Learned estimates of DFT results for real and hypothetical materials.

Task: estimate the ML-r2SCAN result for Y4HfSc8Ru6 (P-3m1).
Answer: K0 88 GPa